Estimated by a model fitted to DFT

Task: estimate the estimated HSE06 result for the complex formed by H at an interstitial site and Cl at an interstitial site in AlAs (aluminum arsenide) (remark: shallow levels aren't counted).
Answer: transition level above valence band (0/-2) 1.82 eV

Q: What does ML-estimated HSE06 give for Ag on Zn's site next to As on S's site in zinc-blende ZnS in F-43m?
A: The binding energy (positive if they attract) (between neutral defects) is 0.79 eV.